Approximate values from a learned model for known or invented materials (not first-principles results).

ML-r2SCAN+rVV10 run on La₄SbSe₂S (space group P2/m, #10) finished: bulk modulus B0 = 71 GPa
ML-r2SCAN+rVV10 with HSE06 band edges run on R-3 CaSnO3(10-14) on I-42m Cu2ZnGeS4(110) finished: VBO (film − the substrate) = -2.50 eV
ML-r2SCAN+D3 run on amorphous Si–As–Te–Se (23 at.% Si, 30 at.% As, 24 at.% Te and 23 at.% Se) (remark: a learned potential made the glass) finished: formation energy per atom (ΔEf) = -0.05 eV/atom
ML-DFT-r2SCAN run on BeP₂N₄ (space group I4̄2d, #122) finished: bulk modulus B0 = 242 GPa
ML-r2SCAN+U on a learned potential's paths run on CoGeO₃ (space group R3̄, #148), O vacancy (Vac_O) diffusion, ion charge: -2, path: the easiest finished: diffusion energy barrier = 0.95 eV
ML-DFT-r2SCAN run on amorphous TiSiYOx (Ti:Si:Y = 59:27:14) (remark: a learned potential made the glass) finished: predicted E_gap (incl. tail states) = 3.04 eV
ML-DFT-r2SCAN run on HoNi12P6 (space group R-3m) finished: bulk modulus B0 = 192 GPa
ML-r2SCAN+rVV10 run on SrHfO₃(001)/InP(111)B interface (remark: this method failed a lab check) finished: interfacial work of separation = 1.13 J/m^2
ML-r2SCAN+U run on ZnCoV₄O₁₂ (space group P1, #1) (remark: without LO-TO splitting) finished: highest phonon wavenumber at q = 0 (without LO–TO splitting) = 992 cm-1
ML-r2SCAN with HSE06's shift run on amorphous Si-Al-Ca-O-N (cation ratio Si:Al:Ca = 44:33:23, N/(N+O) = 0.79) (remark: a learned potential made the glass; this method failed a lab check) finished: predicted Tauc band gap = 4.38 eV
ML-r2SCAN+rVV10 run on Ca₅P₃O₁₂F(0001)/SnSe(100) [Pnma] interface (remark: this method failed a lab check) finished: interfacial work of separation = 0.36 J/m^2
ML-r2SCAN+rVV10 run on Sc(0001) on top of ZrSi(210) (remark: this method failed a lab check) finished: interfacial work of separation = 2.98 J/m^2
ML-r2SCAN+U run on BaFe₂(Ta₂O₇)₂ (space group P1̄, #2), at 300 K finished: κ_lat without phonon-isotope scattering = 2.60 W/mK
ML-r2SCAN+rVV10 with HSE06 band edges run on HgCdO₂(100)/orthorhombic perovskite BaTiO₃(100) junction finished: VBO (film − the substrate) = 0.47 eV
ML-DFT-r2SCAN run on Hf₂TiC₃ (space group Pnma, #62) finished: G-modulus = 192 GPa
ML-r2SCAN with HSE06 band edges run on Be₂SnSiAs₄ (space group I4̄, #82), As vacancy defect, in the growth that favours it most (remark: further charges may be stable) finished: ΔHf (EF = E_VBM + Eg/2) = 2.18 eV
ML-DFT-r2SCAN run on Nb₆Al₅Cu₉Sb₃O₃₆ (space group Cm, #8) finished: mh = 7.8 m_e
ML-DFT-r2SCAN run on Ca₁₅NdHf₁₅AsO₄₈ (space group P1, #1) finished: bulk modulus B0 = 159 GPa
ML-DFT-r2SCAN run on amorphous SiWZrInOx (Si:W:Zr:In = 70:14:8:8) (remark: a learned potential made the glass) finished: static relative permittivity εr = 5.67
ML-r2SCAN with HSE06's shift run on amorphous Sb33As15Te52 (remark: a learned potential made the glass; this method failed a lab check) finished: predicted Tauc band gap = 0.62 eV
ML-DFT-r2SCAN run on Hf in Al at 800 K finished: free energy of grain boundary segregation = -0.32 eV
ML-DFT-r2SCAN run on CdSiSe2S (space group C2221) finished: high-frequency dielectric constant = 5.64
ML-r2SCAN+rVV10 run on Lu(0001)/Pb₃O₄(110) interface (remark: this method failed a lab check) finished: interfacial work of separation = 4.98 J/m^2
ML-DFT-HSE06 run on Sr₂PaP₃ (space group Immm, #71) finished: high-frequency dielectric constant = 10.4
ML-r2SCAN+rVV10 run on In₂GeAs₆Se₁₄ (space group P2₁/m, #11) finished: formation enthalpy = -0.24 eV/atom
an ML model of a dielectric-dependent hybrid with spin–orbit coupling run on junction between CaTiO₃ and LaAlO₃, pseudomorphic on YAlO₃(001) (remark: this method failed a lab check) finished: CBO (second layer − the first layer) = 1.66 eV
ML-r2SCAN with hybrid band edges run on interface between a-Ga₀.₆Tb₀.₄O₀.₉₁N₀.₃₉ and GaN (remark: a learned potential made the glass; this method failed a lab check; 4f levels left out) finished: conduction band offset (insulator relative to the semiconductor) = 0.58 eV
ML-r2SCAN with HSE06 band edges run on O-terminated diamond(111) with a HfNi₂Ga overlayer (remark: this method failed a lab check) finished: electron injection barrier = 3.81 eV
ML-r2SCAN+rVV10 run on As₂TeS₂ (space group C2/m, #12) finished: r2SCAN-BTE orientationally averaged lattice thermal conductivity at 300 K in the isotopically pure limit = 1.42 W/mK
ML-DFT-r2SCAN run on TiZn₁₅Tc₃Rh₉ (space group Fm3̄m, #225) finished: bulk modulus B0 = 181 GPa
ML-r2SCAN+rVV10 with HSE06 band edges run on Fm-3m NaI(110) on F-43m YPtSb(110) finished: VBO (film − the substrate) = -3.45 eV
ML-r2SCAN+rVV10 with HSE06 band edges run on Fm-3m SrF2(110) on F-43m GaP(110) finished: VBO (film − the substrate) = -5.44 eV